Machine-learning estimates, not calculations

{"formula": "cubic InP (110)/monoclinic HfSe₃ (101̄) interface", "xc": "ML-estimated r2SCAN+rVV10", "work per unit area to separate the interface into two free surfaces [J/m^2]": 0.53}
{"formula": "I4/mcm Zr2Si(211) on Fm-3m Au(111)", "xc": "ML-estimated r2SCAN+rVV10", "work per unit area to separate the interface into two free surfaces [J/m^2]": 3.14}
{"formula": "orthorhombic CaTi₂O₄ (001)/trigonal TiS₂ (0001) interface", "xc": "ML-estimated r2SCAN+rVV10", "remark": "this method failed a lab check: work of separation", "work per unit area to separate the interface into two free surfaces [J/m^2]": 1.87}
{"formula": "N-terminated Ta₂N (0001) with a Cu (001) overlayer", "xc": "ML-estimated r2SCAN+rVV10", "remark": "this method has passed no lab check, and failed one on pairs that react", "reversible work per unit area to separate the interface into two free surfaces [J/m^2]": 2.13}
{"formula": "cubic ScSe (100)/orthorhombic BaCl₂ (001) interface", "xc": "ML-estimated r2SCAN+rVV10", "remark": "this method failed a lab check: work of separation", "work per unit area to separate the interface into two free surfaces [J/m^2]": 0.42}
{"formula": "TiN (110) with an AgMg (110) overlayer", "xc": "ML-estimated r2SCAN+rVV10", "remark": "this method has passed no lab check, and failed one on pairs that react", "reversible work per unit area to separate the interface into two free surfaces [J/m^2]": 2.18}
{"formula": "Fd-3m LaRh2(100) on Fd-3m YIr2(110)", "xc": "ML-estimated r2SCAN+rVV10", "work per unit area to separate the interface into two free surfaces [J/m^2]": 3.58}
{"formula": "cubic PbTiO₃ (110)/tetragonal ZnGeAs₂ (110) interface", "xc": "ML-estimated r2SCAN+rVV10", "work per unit area to separate the interface into two free surfaces [J/m^2]": 1.2}
{"formula": "P4/mbm Nb3B2(110) on Pnnm In4Te3(010)", "xc": "ML-estimated r2SCAN+rVV10", "remark": "this method failed a lab check: work of separation", "work per unit area to separate the interface into two free surfaces [J/m^2]": 1.82}
{"formula": "fcc Pd (110)/hexagonal TiB₂ (0001) interface", "xc": "ML-estimated r2SCAN+rVV10", "work per unit area to separate the interface into two free surfaces [J/m^2]": 5.8}
{"formula": "F-43m GaAs(110) on Pa-3 MgTe2(110)", "xc": "ML-estimated r2SCAN+rVV10", "work per unit area to separate the interface into two free surfaces [J/m^2]": 0.77}
{"formula": "P63/mmc Hf(10-11) on Cmce LaOS(110)", "xc": "ML-estimated r2SCAN+rVV10", "remark": "this method failed a lab check: work of separation", "work per unit area to separate the interface into two free surfaces [J/m^2]": 2.6}